These notes report only estimates from a machine-learned model of what the named methods would give, not calculations or measurements. Some random noise has been added.

Density functional theory with surrogate DFT-HSE06 puts the pair binding energy (positive = bound) for neutral defects for a vacancy of Si next to interstitial Cu in zinc-blende SiGe (F-43m, an ordered alloy) at 3.0 eV.
The surrogate DFT-HSE06 binding energy (positive if they attract) (between neutral defects) for F on Si's site next to Li on Si's site in zinc-blende SiGe (F-43m, an ordered alloy) is 1.9 eV.
As for Mg on Ge's site next to Ta on Ge's site in diamond-cubic Ge (Fd-3m), the E$_{b}$ for neutral pair from neutral constituents (energy cost of separating the pair) with surrogate DFT-HSE06 comes out at 1.6 eV.
The binding energy of the complex (energy released on pairing) for neutral pair from neutral constituents for a substitutional Re dopant neighboring H in an interstitial position in Ge (germanium), according to surrogate DFT-HSE06, is 2.2 eV.
Note that the surrogate DFT-HSE06 interstitial-to-cluster binding energy for Na at an interstitial site attached to a monovacancy with four N substituted in its first shell in diamond cubic Si (remark: all defects neutral) is about 3.4 eV.
Checked the surrogate DFT-HSE06 binding energy (positive if they attract) (between neutral defects) for a Li–Sc defect pair (Li_i–Sc_i) in zincblende SiGe (compositionally ordered alloy) and got 0.9 eV.
Surrogate DFT-HSE06 puts the interstitial binding energy (relative to the existing neutral cluster and a distant neutral interstitial, positive if bound) for Ag at an interstitial site attached to a cluster of four Mg substituted next to a vacancy in diamond-cubic Ge (Fd-3m, no. 227) at about 3.15 eV.
